Values estimated by a neural network (not simulated directly).

We ran ML-hybrid DFT (HSE06) on a Te monovacancy in cubic Au₃NbTe₄ (P4̄3m) (remark: further charges may be stable) and found that its (+/0) level relative to the valence band maximum is 0.09 eV.
When Fe on Zn's site in Zn2TeS (Cm) is calculated with ML-r²SCAN with HSE06 band edges (remark: further charges may be stable), the (+/0) level relative to the valence band maximum is 0.29 eV.
We ran ML-r²SCAN with HSE06 band edges on an I-on-Se substitution in orthorhombic iron diselenide (Pnnm) (remark: further charges may be stable) and found that its (+/0) level relative to the valence band maximum is 1.14 eV.
We ran ML-DD-RSH-CAM on an O-on-Ta antisite defect in hexagonal tantalum oxide nitride (P6̄m2) (remark: further charges may be stable) and found that its (+/0) level relative to the valence band maximum is 1.13 eV.
When Cr on Sn's site in Ba3Sn2 (P43212) is calculated with ML-DD-RSH-CAM (remark: further charges may be stable), the (+/0) level relative to the valence band maximum is 0.10 eV.
We ran ML-r²SCAN+rVV10 with HSE06 band edges on Sb on Ge's site in PdGeO4 (C2/m) (remark: further charges may be stable) and found that its (+/0) level relative to the valence band maximum is 2.30 eV.
We ran ML-r²SCAN with HSE06 band edges on a Ca-on-Sr antisite defect in triclinic RaSr₂CaMg₂As₂P₂ (P1̄) (remark: further charges may be stable) and found that its (+/0) level relative to the valence band maximum is 0.01 eV.
When a Zr self-interstitial in hexagonal Zr₂Ta₆O₁₉ (P6₃/mcm) is calculated with ML-hybrid DFT (HSE06) (remark: further charges may be stable), the (+/0) level relative to the valence band maximum is 4.18 eV.
When S on Cd's site in Cd4ZnS5 (R3m) is calculated with ML-r²SCAN with HSE06 band edges (remark: further charges may be stable), the (+/0) level relative to the valence band maximum is 0.69 eV.
When O vacancy in Y2Zr2O5S2 (I4/mmm) is calculated with ML-DD-RSH-CAM (remark: further charges may be stable), the (+/0) level relative to the valence band maximum is 2.37 eV.
When a Cs self-interstitial in rhombohedral CsScS₂ (R3̄m) is calculated with ML-DD-RSH-CAM (remark: further charges may be stable), the (+/0) level relative to the valence band maximum is 3.15 eV.
When a S monovacancy in tetragonal bismuth oxysulphide (I4/mmm) is calculated with ML-r²SCAN with HSE06 band edges (remark: further charges may be stable), the (+/0) level relative to the valence band maximum is 1.47 eV.
When interstitial Ge in HfGe53 (F-43m) is calculated with ML-DD-RSH-CAM (remark: further charges may be stable), the (+/0) level relative to the valence band maximum is 0.49 eV.
We ran ML-hybrid DFT (HSE06) on a F-on-Te substitution in monoclinic dibismuth tritelluride (C2/m) (remark: further charges may be stable) and found that its (+/0) level relative to the valence band maximum is 0.55 eV.
We ran ML-hybrid DFT (HSE06) on a Zn-on-N antisite defect in tetragonal Mg₂ZnN₂ (I4/mmm) (remark: further charges may be stable) and found that its (+/0) level relative to the valence band maximum is 1.26 eV.
We ran ML-r²SCAN with HSE06 band edges on Si on Ga's site in InGaP2 (R3m) (remark: further charges may be stable) and found that its (+/0) level relative to the valence band maximum is 1.49 eV.
We ran ML-r²SCAN+rVV10 with HSE06 band edges on a Bi self-interstitial in orthorhombic BiSb₃Se₆ (Pbcm) (remark: further charges may be stable) and found that its (+/0) level relative to the valence band maximum is 1.22 eV.
We ran ML-r²SCAN with HSE06 band edges on Te on Mo's site in SrMo2TeO9 (P21) (remark: further charges may be stable) and found that its (+/0) level relative to the valence band maximum is 1.29 eV.
We ran ML-DD-RSH-CAM on a Zn-on-Se antisite defect in orthorhombic ordered Mg₀.₅Zn₀.₅Se (Pna2₁) (remark: further charges may be stable) and found that its (+/0) level relative to the valence band maximum is 2.52 eV.
When a P-on-Si substitution in trigonal Sr₃Ga₃SbSi₂O₁₄ (P321) is calculated with ML-r²SCAN with HSE06 band edges (remark: further charges may be stable), the (+/0) level relative to the valence band maximum is 4.89 eV.
When interstitial H in TiSnO4 (I41md) is calculated with ML-hybrid DFT (HSE06) (remark: further charges may be stable), the (+/0) level relative to the valence band maximum is 3.20 eV.
We ran ML-hybrid DFT (HSE06) on Sb on Ge's site in BaAl2Ge2O8 (C2/c) (remark: further charges may be stable) and found that its (+/0) level relative to the valence band maximum is 3.85 eV.
When a Mg monovacancy in tetragonal MgAu₂S₂ (I4̄2d) is calculated with ML-r²SCAN+rVV10 with HSE06 band edges (remark: further charges may be stable), the (+/0) level relative to the valence band maximum is 0.14 eV.
When a Cl-on-O substitution in triclinic silver pyrotungstate (P1̄) is calculated with ML-r²SCAN with HSE06 band edges (remark: further charges may be stable), the (+/0) level relative to the valence band maximum is 2.13 eV.